Surrogate-model predictions

{"compound": "SiC", "space_group": "F-43m, No. 216", "system": "phosphorus hopping between interstitial positions, 3C, q = +1", "method": "ML-r2SCAN meta-GGA", "migration barrier [eV]": 1.89}